Machine-learning estimates, not calculations

At the surrogate HSE06 level, the Zn_Ge-H_i pair in diamond-cubic Ge [Fd-3m] shows a complex binding energy for total charge -1 of 1.1 eV.
According to surrogate HSE06, the Li_Si-V_Zr pair in zircon (ZrSiO4) (remark: shallow levels aren't counted) has a thermodynamic charge transition level (0/-1) from the valence band of 1.58 eV.
According to surrogate HSE06, N on C's site next to interstitial Cu in beta-SiC has a binding energy of the complex formed via N_C(+1) + Cu_i(-1) → N_C–Cu_i(0) of 0.96 eV.
At the ML-estimated HSE06 level, Cr_int in the +2 charge state in BeO [P63mc] (wurtzite) shows a kinetic barrier to long-range diffusion of 1.63 eV.
According to estimated HSE06, Re replacing an Al atom beside Fe in place of one Al atom in α-Al2O3 (remark: shallow levels aren't counted) has a location of ε(+2/+1) above the valence band edge of 2.67 eV.
According to estimated r2SCAN, Mn(Hf) diffusing via V(Hf) in charge state -1 in HfO2 (monoclinic) has a rate-limiting migration barrier of 3.36 eV.
At the ML-predicted r2SCAN level, I_O with a neighbouring V_O in charge state +1 in Sc2O3 (bixbyite) shows a hopping barrier for long-range diffusion of 3.17 eV.
At the ML-predicted HSE06 level, a Cl atom occupying a N site paired with a Fe atom at an interstitial site in h-BN [P63/mmc] shows a binding energy of the +1 complex of 1.91 eV.
According to surrogate HSE06, a single Na atom replacing Ge and the C_i defect on neighbouring sites in rutile GeO2 has a charge-conserving binding energy for Na_Ge(-1) + C_i(+2) → Na_Ge–C_i(+1) of 4.49 eV.
According to ML-estimated HSE06, F on C's site next to Ge on C's site in C [Fd-3m] (remark: shallow levels aren't counted) has a transition level above valence band (0/-1) of 3.17 eV.
According to ML-HSE06, H at an interstitial site immediately neighbouring the Co_i defect in Si-I (remark: shallow levels aren't counted) has a transition level for +2/0 relative to the VBM of 0.06 eV.
According to ML-estimated HSE06, As on Zr's site next to As on Zr's site in HfZrO4 [Pc] (an ordered alloy) (remark: shallow levels aren't counted) has a -2/-4 transition level relative to the CBM (downward) of 0.77 eV.
At the surrogate HSE06 level, a vacancy of Se next to interstitial Li in 2H-WSe2 shows a neutral binding energy of 1.15 eV.
At the surrogate HSE06 level, one Y atom in place of a host Al atom as a nearest neighbour of one As atom in place of a host Al atom in w-AlN shows a stabilization energy of the pair in As_Al(-2) + Y_Al(0) → As_Al–Y_Al(-2) of 0.62 eV.
According to estimated HSE06, the nearest-neighbour configuration of Hf at a site normally held by Ga and one As atom in place of a host O atom in monoclinic Ga2O3 has a pair binding energy at total charge 0 of 0.21 eV.
At the estimated HSE06 level, C occupying one As site next to substitutional Ga on the As site in zinc-blende GaAs [F-43m] shows an equilibrium binding energy at the conduction band's bottom of -0.47 eV.